Neither calculated nor measured, every value below is a machine-learned model's estimate of what the named method would find. Some random noise has been added.

Within ML-estimated r2SCAN meta-GGA, the bulk-to-interface transfer energy (dopant energy at the best interface site minus that in the semiconductor) for the palladium interstitial in the interfacial region of NbSi₂/SiGe(100) (remark: an idealized interface) comes to about -1.7 eV.
Question: For the Ga2MgV cluster in diamond-cubic Ge (Fd-3m), what is the overall cluster binding energy (all species neutral, positive when more stable than the fully separated parts) in ML-estimated HSE06 hybrid DFT? Answer: 2.75 eV.
Within ML-estimated HSE06 hybrid DFT, the binding energy (positive means attraction) for neutral pair from neutral constituents for Ca on Si's site next to N on Si's site in diamond cubic Si (Fd-3m) comes to 2.98 eV.
Applied to a film of Rh(001) on Sc₂O₃(110) (bixbyite structure) with chlorine at an areal density of 2.9 nm^-2 at the interface (remark: this method failed a lab check: a work of adhesion's change between two substrates), ML-estimated r2SCAN+rVV10 gives the relaxed adhesion energy (work per area to split the interface, minimized over which surface keeps the impurity) as 0.8 J m⁻².
The ML-estimated r2SCAN+rVV10 relaxed work of separation (cost per unit area of detaching the film, with the impurity on the more favourable face) for the Ag(111)/CoSi₂(111) (fluorite structure) junction incorporating nitrogen at 3.5 atoms per nm² (remark: this method has passed no lab check, and failed one on pairs that react) is 1.8 J m⁻².
The ML-estimated HSE06 hybrid DFT number for the binding energy (positive if they attract) (between neutral defects) of Sb on N's site next to interstitial Au in Si2N2O (Cmc21) is about 0.47 eV.
The ML-estimated r2SCAN meta-GGA data give the minimum segregation energy (interface minus semiconductor interior, at the most favourable site) for an interface between Hf₄CuSi₄ (relaxed from COD 7213544) and Si(100) containing gallium at a site normally held by Si (remark: an idealized interface) as -1.14 eV.
As for a single bismuth atom replacing Ge at the PtSi/Ge(111) interface (remark: an idealized interface), the dopant segregation energy (best interface site relative to the semiconductor interior, negative if the interface is preferred) with ML-estimated r2SCAN meta-GGA comes out at about -1.2 eV.
[ML-estimated HSE06 hybrid DFT] The binding energy Eb (positive means attraction) for neutral pair from neutral constituents for the Ga-Mo pair (Ga_Ge–Mo_Ge) in α-Ge is -0.31 eV.
According to ML-estimated HSE06 hybrid DFT, the pairing energy (isolated defects minus complex) for neutral pair from neutral constituents for the complex formed by a Sc interstitial defect and substitutional Si on the O site in fluorite CeO$_2$ equals about 1.4 eV.
System: a Sr-on-Ge substitution adjacent to the Au interstitial in rutile germanium oxide (P4_2/mnm); functional: ML-estimated HSE06 hybrid DFT; Eb (neutral pair from neutral constituents, > 0 is attractive): 2.9 eV.
Our ML-estimated HSE06 hybrid DFT estimate of the total association energy (energy released when the vacancy and all dopants come together, all species neutral) for the vacancy-dopant cluster MgIn3V in Ge is 4.22 eV.
In this work, the work of adhesion (energy per area to part the interface into relaxed surfaces, leaving the impurity where the energy is lower) for the Pb(001)/Sn-terminated Zr₂SnC(0001) (211 MAX structure) interface with 3.6e14 atoms/cm² of hydrogen (remark: not checked against measurements) at the ML-estimated r2SCAN meta-GGA level is about 0.6 J m⁻².
Our ML-estimated HSE06 hybrid DFT estimate of the interstitial-to-cluster binding energy for the defect in diamond-cubic Ge (Fd-3m) made by adding an interstitial ruthenium atom to a vacancy with two C on neighbouring lattice sites (remark: all defects neutral) is 4.2 eV.
